compound	symmetry	case	theory	remark	result
Cs3Ca14Cd7Sb14P7	P-4	migration of the Cd interstitial, ion charge: 2, path: the easiest	ML-HSE06 on a learned potential's paths	-	migration barrier 0.48 eV
face-centered cubic Al(100)/rhombohedral RbTmS2(0001)	-	-	ML-r2SCAN+rVV10 with HSE06 band edges	this method failed a lab check; 4f levels left out	n-type Schottky barrier 2.96 eV
V2B	I4/m	(310) slab	ML-r²SCAN	-	electron work function 4.32 eV
MnSi3 gate on Al2O3	-	-	ML-r²SCAN	a learned potential made the glass; this method failed a lab check	eWF 4.11 eV
Y in Ag at 800 K	-	-	ML-r²SCAN	-	intergranular segregation free energy -0.37 eV
In0.8125Ga0.1875As/In0.9375Al0.0625As0.25P0.75 on InP(110)	-	-	ML-HSE06+SOC	this method failed a lab check	hole barrier from In0.8125Ga0.1875As into In0.9375Al0.0625As0.25P0.75 0.44 eV
Ca0.6Hf0.4O1.4 gate dielectric on Ge	-	-	ML-r2SCAN with hybrid band edges	a learned potential made the glass; this method failed a lab check	electron barrier height 2.65 eV
Zn6Ru3Se2S9O2	P1	-	ML-r²SCAN	-	hole mass 1.97 m0
1L-MoSe2/Td-WTe2 interface	-	-	ML-r2SCAN+rVV10	-	work of adhesion W_adh for rigid separation 0.27 J/m2
K2CuVSe4	Fddd	-	ML-r2SCAN+D4	-	shear elastic modulus 10.1 GPa
V4Cd2C3	P-3m1	neutral C vacancy, C-rich	ML-r²SCAN	-	formation energy 1.73 eV
tetragonal CdZnTe2(112) [zincblende (110)]/cubic YbHg(100) interface	-	-	ML-r2SCAN+rVV10	this method failed a lab check	work of separation W_sep 1.60 J/m2
AcLaSb4Se2	P1	-	ML-r2SCAN+D4	-	ΔE_f -1.22 eV/atom
amorphous Ta50Pt50 oxide	-	-	ML-r2SCAN+rVV10	a learned potential made the glass	E_form -2.26 eV/atom
CaCoZn5	R-3m	-	ML-r²SCAN	-	resistivity ρ at 300 K 38.5 μΩ cm
strontium aluminosilicate	P-1	-	ML-r²SCAN	-	hole mass 10.7 m0